# Neural-network predictions for known or invented materials

[ML-r²SCAN+rVV10] Pt(100)/ML HfSe2 junction: unrelaxed W_sep = 1.46 J/m2
[ML-r²SCAN+rVV10] monolayer ZrS2 on Ag(100): unrelaxed W_sep = 0.88 J/m2
[ML-r²SCAN+rVV10] Co(0001)/ML Bi2Te3 junction: unrelaxed W_sep = 1.39 J/m2
[ML-r²SCAN+rVV10] graphite/ML MoSi2N4 junction: unrelaxed W_sep = 0.35 J/m2
[ML-r²SCAN+rVV10] Ti2CCl2/ML WSe2 junction: unrelaxed W_sep = 0.29 J/m2
[ML-r²SCAN+rVV10] CoSi2(110)/ML α-In2Se3 (tetrahedral In down) junction: unrelaxed W_sep = 0.82 J/m2
[ML-r²SCAN+rVV10] PdTe2/ML MoTe2 junction: unrelaxed W_sep = 0.31 J/m2
[ML-r²SCAN+rVV10] AuIn2(111)/ML ZrSe2 junction: unrelaxed W_sep = 0.57 J/m2